ZnWO4(010) (P2/c)/CdS(110) (F-43m) was studied in ML-r²SCAN+rVV10 with HSE06 band edges, where its valence offset (film less substrate) equals -1.50 eV. Within ML-r²SCAN+rVV10 with HSE06 band edges, GeS(100) (Pnma)/Ba4Sb2O(001) (I4/mmm) is found to have a valence offset (film less substrate) of -0.85 eV. NaErS2(10-14) (R-3m)/BaCu2O2(100) (I4_1/amd) was studied in ML-r²SCAN+rVV10 with HSE06 band edges (remark: 4f levels left out), where its valence offset (film less substrate) equals -0.16 eV. CaAgP(10-10) (P-62m)/ZrSiO4(100) (I4_1/amd) was studied in ML-r²SCAN+rVV10 with HSE06 band edges, where its valence offset (film less substrate) equals 5.10 eV. Pr2O3(01-11) (P-3m1)/CuInS2(110) (I-42d) was studied in ML-r²SCAN+rVV10 with HSE06 band edges (remark: 4f levels left out), where its valence offset (film less substrate) equals -1.86 eV. F-43m InP(110) on I4/mmm SrO2(001), fit 2 was studied in ML-r²SCAN+rVV10 with HSE06 band edges, where its valence offset (film less substrate) equals 1.25 eV. Within ML-r²SCAN+rVV10 with HSE06 band edges, CsCl(110) (Pm-3m)/HfS3(001) (P2_1/m) is found to have a valence offset (film less substrate) of -0.13 eV. ZnSe2(110) (Pa-3)/TiO2(110) (P4_2/mnm) was studied in ML-r²SCAN+rVV10 with HSE06 band edges, where its valence offset (film less substrate) equals 2.58 eV. MgO(100) (Fm-3m)/BeAl2O4(100) (Pnma) was studied in ML-r²SCAN+rVV10 with HSE06 band edges, where its valence offset (film less substrate) equals 0.10 eV. Within ML-r²SCAN+rVV10 with HSE06 band edges, KI(100) (Fm-3m)/CaBr2(100) (Pnnm) is found to have a valence offset (film less substrate) of 1.16 eV. Fd-3m C(111) on P63/mmc LiNbO2(0001) was studied in ML-r²SCAN+rVV10 with HSE06 band edges, where its valence offset (film less substrate) equals -2.03 eV. La2Hf2O7(110) (Fd-3m)/CuInSe2(101) (I-42d), fit 2 was studied in ML-r²SCAN+rVV10 with HSE06 band edges, where its valence offset (film less substrate) equals -2.15 eV. AgCu2PS4(010) (Pmn2_1)/NaMgAs(001) (P4/nmm) was studied in ML-r²SCAN+rVV10 with HSE06 band edges, where its valence offset (film less substrate) equals -1.73 eV. Within ML-r²SCAN+rVV10 with HSE06 band edges, AlP(100) (F-43m)/PdSe(001) (P4_2/mbc) is found to have a valence offset (film less substrate) of -0.28 eV. P4/nmm SnO(001) on P42/mnm SnO2(110), fit 2 was studied in ML-r²SCAN+rVV10 with HSE06 band edges, where its valence offset (film less substrate) equals 3.06 eV. P63mc AlN(10-10) on Pca21 ZrO2(210) was studied in ML-r²SCAN+rVV10 with HSE06 band edges, where its valence offset (film less substrate) equals 1.26 eV. BaMg2Bi2(0001) (P-3m1)/Sb2S3(100) (Pnma) was studied in ML-r²SCAN+rVV10 with HSE06 band edges, where its valence offset (film less substrate) equals 1.77 eV. Fd-3m MgIn2S4(100) on P-3m1 Mg3Nb6O11(10-10), fit 2 was studied in ML-r²SCAN+rVV10 with HSE06 band edges, where its valence offset (film less substrate) equals -1.76 eV. Within ML-r²SCAN+rVV10 with HSE06 band edges, I41/a CaMoO4(001) on I-42d CuBSe2(110) is found to have a valence offset (film less substrate) of -3.57 eV. ZnS(110) (F-43m)/SrV2O6(100) (Pnma) was studied in ML-r²SCAN+rVV10 with HSE06 band edges, where its valence offset (film less substrate) equals 3.38 eV. CdS(10-10) (P6_3mc)/AlInAs2(100) (P-4m2) [zincblende (110)] was studied in ML-r²SCAN+rVV10 with HSE06 band edges, where its valence offset (film less substrate) equals -1.20 eV. BaO(100) (Fm-3m)/Bi2O2S(021) (Pnnm) was studied in ML-r²SCAN+rVV10 with HSE06 band edges, where its valence offset (film less substrate) equals -0.25 eV. Within ML-r²SCAN+rVV10 with HSE06 band edges, Xe(110) (Fm-3m)/PtF4(100) (Fdd2) is found to have a valence offset (film less substrate) of 1.24 eV. Within ML-r²SCAN+rVV10 with HSE06 band edges, Fm-3m HgF2(110) on I-42d CuInS2(110) is found to have a valence offset (film less substrate) of -1.92 eV.